The point defect V(Sn) in In3Sn2Ag3P6 (No. 186) was studied in ML-r²SCAN with HSE06 band edges (remark: further charges may be stable), where its transition level above valence band (0/-1) equals 0.06 eV.

Within ML-r²SCAN+rVV10 with HSE06 band edges, Ta(110) on top of CaTiO3(001) (orthorhombic perovskite type) is found to have an electron barrier of -0.01 eV.

the Pb(111)–antimonene monolayer interface was studied in ML-r²SCAN+rVV10 with HSE06 band edges (remark: this method failed a lab check), where its electron barrier equals 0.64 eV.

Br on Cl's site in Cd2BrCl3 (R-3m) was studied in ML-r²SCAN+rVV10 with HSE06 band edges (remark: further charges may be stable), where its transition level above valence band (+1/0) equals 0.66 eV.

The point defect H(i) in HfO2 (No. 14) was studied in an ML model of the study of a defect (r²SCAN, against HSE06's band edges) (remark: further charges may be stable), where its defect's formation energy in mid-gap, under the growth that favours it equals 1.08 eV.

Within ML-hybrid DFT (HSE06), Ta4CrSe4 (No. 55) is found to have an estimated band gap of 0.00 eV.

NaGaO2 (P-3m1) was studied in ML-r²SCAN+rVV10, where its shear modulus equals 37.5 GPa.

Within ML-r²SCANh, Sr16ZrSn15O48 (I-4m2) is found to have an energy of formation of -2.54 eV/atom.

amorphous Si0.56Te0.24Zn0.2O1.8 was studied in ML-r²SCAN+rVV10 (remark: a learned potential made the glass), where its formation energy equals -2.29 eV/atom.

Zn12CaCs4P10 (No. 1) was studied in ML-r²SCAN+rVV10, where its mean lattice thermal conductivity with one isotope of each element at 300 K by the Boltzmann equation in r2SCAN equals 1.60 W/(m K).

cubic Na2Se(111)/orthorhombic MgB4(100) was studied in ML-r²SCAN+rVV10 with HSE06 band edges, where its valence offset (film less substrate) equals -2.65 eV.

amorphous Sn43In27Si15Ga15 oxide was studied in ML-r²SCAN+rVV10 (remark: a learned potential made the glass), where its Young's modulus equals 110 GPa.

Within ML-r²SCAN+rVV10 with HSE06 band edges, I4/mmm Bi2O2Se(101) on P42/mnm SnO2(101), fit 3 is found to have a valence offset (film less substrate) of 2.50 eV.

The (110) surface of Co2AgAl (Fm-3m) was studied in ML-DFT (r2SCAN), where its work function equals 4.60 eV.

CsS2 (I-42d) was studied in ML-r²SCAN+rVV10, where its energy of formation equals -0.84 eV/atom.

CuTiO3 (No. 40) (at 300 K) was studied in ML-DFT (r2SCAN), where its isotopically pure lattice thermal conductivity equals 7.7 W/(m K).